## I4/m Ti5Te4(110) on P63/mmc Be(0001), fit 2
ML-r2SCAN+rVV10 results
remark: this method failed a lab check
work of separation: 1.08 J/m²

## tetragonal RbAgO(110) on top of rhombohedral Sr₂NI(112̄0), fit 2
ML-r2SCAN+rVV10 results
remark: this method failed a lab check
work of separation: 0.55 J/m²

## Ibam Ba2ZnAs2(010) on P63mc CdS(11-20)
ML-r2SCAN+rVV10 results
remark: this method failed a lab check
work of separation: 0.76 J/m²

## tetragonal Ta₂Se(001) on top of tetragonal BaTiO₃(110)
ML-r2SCAN+rVV10 results
remark: this method failed a lab check
work of separation: 0.45 J/m²

## P-3m1 CaZn2As2(10-11) on Fm-3m PbSe(110)
ML-r2SCAN+rVV10 results
remark: this method failed a lab check
work of separation: 0.58 J/m²

## tetragonal TmOI(001) on top of orthorhombic BiInO₃(110)
ML-r2SCAN+rVV10 results
remark: this method failed a lab check
work of separation: 0.20 J/m²

## bct In(001) on top of orthorhombic PtGe₂(101), fit 2
ML-r2SCAN+rVV10 results
remark: this method failed a lab check
work of separation: 1.59 J/m²

## Cmcm NbB(010) on Pm-3m YPd3(111)
ML-r2SCAN+rVV10 results
remark: this method failed a lab check
work of separation: 3.70 J/m²